Compound  Space group  Theory  Colour parameter L*
CaBeSb2  Pnma  ML-r2SCAN+rVV10  69.4
Ba2Ir2Ga  C2/c  ML-DFT-r2SCAN  74.4